Q: What does ML-r2SCAN meta-GGA give for SrHf(AsO4)2 in P-3?
A: The CBM effective mass is 0.6 mₑ.

Q: What does an ML model of the study of a defect (r2SCAN+rVV10, against HSE06's band edges) give for Nb at the Cr position (Nb_Cr) in TbCrMo5S8 in P1 (remark: further charges may be stable)?
A: The defect formation energy at mid-gap under the most favorable growth conditions is 0.7 eV.

Task: estimate the ML-r2SCAN meta-GGA result for a single V ↔ Sn site swap in NbVSn in I4mm (charge: 0).
Answer: defect formation energy E_form of a closely spaced antisite pair 1.4 eV

Q: What does ML-HSE06 with spin–orbit coupling give for In0.5625Ga0.4375P/AlAs0.875Sb0.125 on InAs(110) (remark: this method failed a lab check)?
A: The VBO (In0.5625Ga0.4375P relative to AlAs0.875Sb0.125) is 0.0 eV.